LiC(101) [Immm] deposited on RbSmSe<sub>2</sub>(10-14) [R-3m]; ML-r2SCAN+rVV10 with HSE06 band edges (remark: 4f levels left out); valence offset (film less substrate) -2.07 eV
a-As<sub>29</sub>Ge<sub>17</sub>Si<sub>10</sub>Te<sub>41</sub>Se<sub>3</sub>; ML-r2SCAN+D3 (remark: a learned potential made the glass); formation energy 0.06 eV/atom